{"formula": "RbLi2Rh3O6", "sg": "C2/m", "xc": "ML-r²SCAN", "mean electron mass [m_e]": 1.90}
{"formula": "Al", "sg": "Fm-3m", "case": "dilute Ru solute", "xc": "ML-r²SCAN", "heat of solution from its element [eV]": -1.84}
{"formula": "ScTa2V2InIr2", "sg": "Fddd", "case": "(010) surface", "xc": "ML-GGA-PBEsol", "surface energy [J/m2]": 2.23}
{"formula": "ordered Ga0.75Al0.25N", "sg": "Cm", "case": "Si on the N site (Si_{N})", "xc": "ML-HSE06", "remark": "further charges may be stable", "transition level above valence band (0/-1) [eV]": 2.12}
{"formula": "a-GeSeS (atomic ratio Ge:Se:S = 18:18:64)", "xc": "ML-r²SCAN+D3", "remark": "a learned potential made the glass", "estimated gap without tail states [eV]": 2.24}
{"formula": "CaCl2 (0001) surface", "sg": "R-3m", "xc": "ML-r²SCAN+rVV10", "ionization energy [eV]": 8.42}
{"formula": "2L-TaCl2", "xc": "ML-r²SCAN+rVV10", "remark": "this method failed a lab check", "work of separation [J/m²]": 0.241}
{"formula": "Os(0001)–fluorite-structured CoSi2(111) interface", "xc": "ML-r²SCAN+rVV10", "remark": "this method failed a lab check", "work of separation [J/m²]": 4.35}
{"formula": "InAs/In0.1875Al0.8125As0.6875Sb0.3125 on InAs(001)", "xc": "ML-HSE06 + spin-orbit coupling", "remark": "this method failed a lab check", "electron barrier from the first layer into the second [eV]": 1.10}
{"formula": "VIr8W7", "sg": "P4/mmm", "xc": "ML-r²SCAN", "plasma frequency [eV]": 6.13}
{"formula": "monolayer WSSe (S side down) in contact with Rh(111)", "xc": "ML-r²SCAN+rVV10 with HSE06 band edges", "remark": "this method failed a lab check", "electron barrier [eV]": 0.80}
{"formula": "Nb2V3 (1 0 3) surface", "sg": "I4/mmm", "xc": "ML-r²SCAN", "surface energy [J/m2]": 2.43}
{"formula": "Hf4TiAl2N7", "sg": "R-3m", "case": "(10-14) surface", "xc": "ML-RPBE", "adsorption energy of H by RPBE [eV]": -0.65}
{"formula": "amorphous Ga36Y15Se49", "xc": "ML-r²SCAN with HSE06's shift", "remark": "a learned potential made the glass; this method failed a lab check", "estimated Tauc gap [eV]": 1.91}
{"formula": "ZnInSnTe4", "sg": "Imma", "xc": "ML-HSE06", "estimated band gap [eV]": 0.00}
{"formula": "SrPt(BO3)2", "sg": "R-3", "xc": "ML-r²SCAN", "bulk modulus [GPa]": 130}
{"formula": "tetragonal CuAl2(101)/tetragonal CuInSe2(110) stack", "xc": "ML-r²SCAN+rVV10", "remark": "this method failed a lab check", "work of separation [J/m²]": 1.10}
{"formula": "Mg2Mn(CN2)3", "sg": "P-3m1", "case": "Ir on the Mg site (Ir_{Mg})", "xc": "ML-r²SCAN with HSE06 band edges", "remark": "further charges may be stable", "transition level above valence band (0/-1) [eV]": 2.83}
{"formula": "InAs1−xPx (x = 0.125)/InxGa1−xAs (x = 0.5) heterostructure on a (001) InAs0.6875P0.3125 substrate", "xc": "ML-HSE06 + spin-orbit coupling", "remark": "this method failed a lab check", "hole barrier from the first layer into the second [eV]": -0.12}
{"formula": "Fd-3m TiW(110) [bcc (110)] on R-3m RbLuO2(10-14)", "xc": "ML-r²SCAN+rVV10 with HSE06 band edges", "remark": "this method failed a lab check", "electron barrier [eV]": 0.97}
{"formula": "Ti8C2N5 (1 1 2) surface", "sg": "Immm", "xc": "ML-r²SCAN", "work function [eV]": 3.07}
{"formula": "CsCdInS3", "sg": "P31", "xc": "ML-r²SCAN", "bulk modulus [GPa]": 26.6}
{"formula": "Zn22Ni3Ir5", "sg": "P63/mmc", "xc": "ML-r²SCAN", "plasma frequency [eV]": 3.49}
{"formula": "TlOs(PO4)2", "sg": "P-3", "xc": "ML-r²SCAN", "electronic permittivity by r2SCAN": 4.14}